Estimated by a model fitted to DFT

P63/mmc Co(0001) on Fd-3m NdMg2(111) | ML-estimated r²SCAN+rVV10 | work of separation 3.02 J m-2
Nb(110)/Ca-terminated CaSnO$_3$(010) (orthorhombic perovskite type) interface | ML-estimated r²SCAN+rVV10 (remark: this method failed a lab check: a work of adhesion's change between two substrates) | work of separation 1.66 J m-2
NaCl-type KI(100) with a ferroelectric orthorhombic HfO$_2$(100) overlayer | ML-estimated r²SCAN+rVV10 | work of separation 0.51 J m-2
Zr(0001) on VC(001) (rock salt structure) | ML-estimated r²SCAN+rVV10 (remark: this method has passed no lab check, and failed one on pairs that react) | work of separation 4.07 J m-2